Predictions of a model fitted to DFT.

Formula & Symmetry & System & Method & Remark & Result \\
\hline
hexagonal ZrLiAs & P6$_3$/mmc & - & ML-r²SCAN & - & estimated band gap 0.00 eV \\
orthorhombic Ga$_2$In$_4$AsP$_5$ & Pnma & native P interstitial & ML-r2SCAN with HSE06 band edges & further charges may be stable & transition level above valence band (0/-1) 0.98 eV \\
tetragonal ZnHgI$_4$ (100) & I$\bar{4}$ & - & ML-r2SCAN+rVV10 & - & ionization energy 6.43 eV \\
Mn11Pt21 & P4/mmm & neutral Mn vacancy, Mn-rich & ML-r²SCAN & - & formation energy 2.43 eV \\